# Output of a DFT surrogate for possibly hypothetical materials

a-Si$_{0.57}$Al$_{0.43}$O$_{0.856}$N$_{0.62}$ by ML-r²SCAN (remark: a learned potential made the glass) → static dielectric constant ε$_0$ 7.7